Estimates from a network trained on simulations for materials that may not exist (not first-principles results).

When the cubic InP (100)/cubic Xe (100) interface is calculated with ML-r²SCAN+rVV10, the minimum distance across the interface d_min is 3.64 angstrom.

When P4/mmm NbRu(101) on R-3 La4Ti3O12(01-12) is calculated with ML-r²SCAN+rVV10, the minimum distance across the interface d_min is 1.99 angstrom.

When the cubic BaZrO3 (100)/cubic InSb (110) interface is calculated with ML-r²SCAN+rVV10, the minimum distance across the interface d_min is 2.24 angstrom.

We ran ML-r²SCAN+rVV10 on the cubic Mo (110)/cubic Ac (100) interface and found that its minimum distance across the interface d_min is 3.02 angstrom.

We ran ML-r²SCAN+rVV10 on the orthorhombic GdAlO3 (001)/tetragonal WO3 (001) interface and found that its minimum distance across the interface d_min is 2.02 angstrom.

When the cubic CaS (100)/tetragonal Mo2N (001) interface is calculated with ML-r²SCAN+rVV10, the minimum distance across the interface d_min is 2.56 angstrom.

We ran ML-r²SCAN+rVV10 on the trigonal HfTe2 (0001)/monoclinic Ag2SiS3 (001) interface and found that its minimum distance across the interface d_min is 2.98 angstrom.

When the tetragonal In (101)/orthorhombic P2O5 (100) interface is calculated with ML-r²SCAN+rVV10, the minimum distance across the interface d_min is 2.91 angstrom.

We ran ML-r²SCAN+rVV10 on the tetragonal ZrAl3 (101)/rhombohedral Sb (01-15) interface, coincidence cell 3 and found that its minimum distance across the interface d_min is 2.66 angstrom.

When Fd-3m MgAl2O4(110) on Cmce P(010) is calculated with ML-r²SCAN+rVV10, the minimum distance across the interface d_min is 2.37 angstrom.

We ran ML-r²SCAN+rVV10 on the cubic YNiSb (110)/cubic CdS (110) interface and found that its minimum distance across the interface d_min is 2.34 angstrom.

When the tetragonal NbAs (101)/tetragonal In (101) interface is calculated with ML-r²SCAN+rVV10, the minimum distance across the interface d_min is 2.71 angstrom.

When the cubic FeNi3 (111)/cubic BaS (100) interface is calculated with ML-r²SCAN+rVV10, the minimum distance across the interface d_min is 2.41 angstrom.

We ran ML-r²SCAN+rVV10 on the hexagonal Be (10-10)/cubic MgO (100) interface and found that its minimum distance across the interface d_min is 1.65 angstrom.

We ran ML-r²SCAN+rVV10 on C2/c MgGeO3(010) on Cmcm YGe3(010) and found that its minimum distance across the interface d_min is 2.28 angstrom.

We ran ML-r²SCAN+rVV10 on Pna21 MgGeN2(010) on P-4m2 AlGaAs2(100) [zincblende (110)] and found that its minimum distance across the interface d_min is 1.82 angstrom.